Machine-learning estimates, not calculations

- R-3m Ba3As2O8(01-12) with a Fm-3m praseodymium dihydride (110) overlayer: ML-r2SCAN+rVV10 (remark: this method failed a lab check: work of separation) W_sep 1.2 J m-2
- F-43m gallium antimonide (100) with a Fm-3m lithium bromide (100) overlayer: ML-r2SCAN+rVV10 W_sep 0.2 J m-2
- R-3c indium fluoride (01-12) with a P6_3/mmc lithium niobite (0001) overlayer: ML-r2SCAN+rVV10 W_sep 1.1 J m-2
- Cmcm chromium monoboride (010) with a P6_3/mmc PtSb(10-10) overlayer: ML-r2SCAN+rVV10 W_sep 2.5 J m-2
- Pnma platinum silicide (100) with a C2 Ni5Ge3(100) overlayer: ML-r2SCAN+rVV10 W_sep 3.5 J m-2
- Fm-3m Rh(100) on P63/mmc Ti(10-10): ML-r2SCAN+rVV10 W_sep 6.3 J m-2
- I4/mmm K2MgH4(001) with an I4_1md tantalum phosphide (001) overlayer: ML-r2SCAN+rVV10 (remark: this method failed a lab check: work of separation) W_sep 1 J m-2
- strontium(001) deposited on hafnium monosilicide (111): ML-r2SCAN+rVV10 (remark: this method has passed no lab check, and failed one on pairs that react) W_sep 1.5 J m-2
- P6_3/mmc SrAgP(0001) with a P6_3/mmc manganese arsenide (10-10) overlayer: ML-r2SCAN+rVV10 (remark: this method failed a lab check: work of separation) W_sep 0.9 J m-2
- I-42d copper aluminum disulfide (101) with a R-3c alumina(0001) overlayer: ML-r2SCAN+rVV10 W_sep 0.6 J m-2
- I4/mmm TiAl3(001) on Pnnm RuP2(101): ML-r2SCAN+rVV10 (remark: this method failed a lab check: work of separation) W_sep 3.8 J m-2
- R-3m RbErS2(0001) on R-3m La2GeI2(0001): ML-r2SCAN+rVV10 W_sep 0.2 J m-2
- Fdd2 TiP2S6(100) with an I4/mmm titanium trialuminide (112) overlayer: ML-r2SCAN+rVV10 (remark: this method failed a lab check: work of separation) W_sep 1.1 J m-2
- cobalt(0001) deposited on V-terminated trivanadium silicide (001): ML-r2SCAN+rVV10 (remark: this method has passed no lab check, and failed one on pairs that react) W_sep 4.1 J m-2
- Pm-3m lanthanum tristannide (111) with a P-62m palladium silicide (0001) overlayer: ML-r2SCAN+rVV10 W_sep 2.3 J m-2
- Cmcm niobium monoboride (111) with an I4/mmm indium(110) overlayer: ML-r2SCAN+rVV10 W_sep 2.5 J m-2
- P6/mmm magnesium diboride (0001) with an Im-3m tantalum(110) overlayer: ML-r2SCAN+rVV10 W_sep 7.4 J m-2
- cadmium(0001) deposited on pentamolybdenum trisilicide (101): ML-r2SCAN+rVV10 (remark: this method has passed no lab check, and failed one on pairs that react) W_sep 2.2 J m-2
- R-3m arsenic(0001) with a Pm-3m TiIr3(100) overlayer: ML-r2SCAN+rVV10 W_sep 2.5 J m-2
- cerium(111) deposited on anatase-structured titanium dioxide (101): ML-r2SCAN+rVV10 (remark: this method failed a lab check: a work of adhesion's change between two substrates) W_sep 2.2 J m-2
- P-3m1 SrZn2P2(0001) with a P-31m strontium metaantimonate (11-20) overlayer: ML-r2SCAN+rVV10 W_sep 0.9 J m-2
- Cmcm Hf3AlN(021) on Pm-3m HfRu(110): ML-r2SCAN+rVV10 W_sep 4.2 J m-2
- Fm-3m lead selenide (110) with a Fd-3m silicon(110) overlayer: ML-r2SCAN+rVV10 W_sep 1.1 J m-2
- F-43m aluminum arsenide (110) with an Im-3m sodium(110) overlayer: ML-r2SCAN+rVV10 (remark: this method failed a lab check: work of separation) W_sep 0.9 J m-2
- P4/nmm barium hydride iodide (001) with a Pm-3m MgAu(100) overlayer: ML-r2SCAN+rVV10 (remark: this method failed a lab check: work of separation) W_sep 0.4 J m-2
- I41/amd Sn(101) on Imm2 SrSi6N8(110): ML-r2SCAN+rVV10 (remark: this method failed a lab check: work of separation) W_sep 1.6 J m-2
- P6/mmm YCo5(11-21) with a Pm-3m AuZn(110) overlayer: ML-r2SCAN+rVV10 W_sep 3.1 J m-2
- P4_132 Nb3Al2C(100) with a Pm-3m TiRe(100) overlayer: ML-r2SCAN+rVV10 W_sep 6 J m-2
- Pm-3m YbPd(111) on C2/m MgV2O6(001): ML-r2SCAN+rVV10 (remark: this method failed a lab check: work of separation) W_sep 1.8 J m-2
- Pnma iridium monosilicide (010) with a P-3m1 tantalum hemicarbide (01-11) overlayer: ML-r2SCAN+rVV10 W_sep 3.8 J m-2
- P-6m2 zirconium monotelluride (10-11) with a Fm-3m platinum(110) overlayer: ML-r2SCAN+rVV10 W_sep 4.5 J m-2
- Fm-3m rubidium hexachloroplatinate (100) with an I23 bismuth silicon oxide (100) overlayer: ML-r2SCAN+rVV10 W_sep 0.3 J m-2